The following values are all machine-learning estimates of the named functional's results, rather than calculations or measurements. Some random noise has been added.

The ML-HSE06 functional places the E_bind (positive = bound) for neutral defects for a substitutional Pd atom next to a substitutional Mo atom (Pd_Si–Mo_Si) in Si at 0.72 eV.
Property: binding energy of the complex for neutral pair from neutral constituents (energy released on pairing); system: Be on Si's site next to Fe on Ge's site in zinc-blende SiGe (F-43m, an ordered alloy); ML-HSE06 value: 0.21 eV.
For the As–Al complex (As_Ge–Alᵢ) in zinc-blende Si₀.₅Ge₀.₅ (ordered alloy), the pair binding energy for neutral defects (positive means attraction) at the ML-HSE06 level of theory is about 0.7 eV.
The total binding energy (energy released on assembling the neutral cluster from isolated neutral defects) that ML-HSE06 assigns to a cluster of two P and two Zn substituted next to a vacancy in diamond-cubic Ge (Fd-3m) is 4.8 eV.
